formula & space group & method & vibrational Helmholtz free energy at 50 K [meV per atom] \\
\hline
Ga2InBO6 & C2/c, No. 15 & ML-r2SCAN meta-GGA & 84 \\
AuCsCl4 & C2/c, No. 15 & ML-r2SCAN+rVV10 & 25 \\
CBi & P-3, No. 147 & ML-r2SCAN meta-GGA & 75 \\
Tl2Ag3P3O12 & C2/c, No. 15 & ML-r2SCAN meta-GGA & 74 \\
CuSe & C2/m, No. 12 & ML-r2SCAN+rVV10 & 26 \\
Hf5Ge3B & Pm, No. 6 & ML-r2SCAN meta-GGA & 35 \\
AgCu2NaK4F12 & Fm-3m, No. 225 & ML-r2SCAN meta-GGA & 41 \\
Ba7Co3Si8Ni15 & P2_1/c, No. 14 & ML-r2SCAN meta-GGA & 34 \\
GaCa3P3 & P6_3/m, No. 176 & ML-r2SCAN meta-GGA & 37 \\
SnMo31S64 & P-6m2 & ML-r2SCAN+rVV10 & 52 \\
NiY12O16 & P3m1, No. 156 & ML-r2SCAN+rVV10 & 55 \\
ordered MgIn0.5Al0.5Te2 & I-42m, No. 121 & ML-r2SCAN+rVV10 & 25 \\
Bi2ZnIrO6 & R3 & ML-r2SCAN+U & 53 \\
Fe2VTiAs2 & P-1, No. 2 & ML-r2SCAN meta-GGA & 38 \\
Sr2ZnB2O6 & C2/m, No. 12 & ML-r2SCAN meta-GGA & 85 \\
Al2Th & P6/mmm, No. 191 & ML-r2SCAN meta-GGA & 36 \\
NbTlOCl4 & C2, No. 5 & ML-r2SCAN+rVV10 & 35 \\
UMnRa2O6 & P2_1/c, No. 14 & ML-r2SCAN+U & 45 \\
Al2InNaSe4 & I422, No. 97 & ML-r2SCAN meta-GGA & 29 \\
TaO(S2O7)(SO4) & P-1 & ML-r2SCAN+rVV10 & 95 \\
TiNb & Amm2 & ML-r2SCAN meta-GGA & 30 \\
C4H3N5 & P21/c & ML-r2SCAN meta-GGA & 187 \\
CoPtGa2O4 & P-6m2 & ML-r2SCAN meta-GGA & 63 \\
AlSr14CuO16 & P4/mmm, No. 123 & ML-r2SCAN meta-GGA & 45 \\